These calculated values have been blurred a little, so none is exact

Compound  Symmetry  System  Method  Remark  Binding energy (positive if they attract) (As_Si(+1) + Si_i(-1) → As_Si–Si_i(0)) [eV]
diamond cubic Si  Fd-3m  1NN complex of the Si interstitial with As substituting for Si  approximate HSE06  As_Si–Si_i(0) has rearranged away from the named sites  1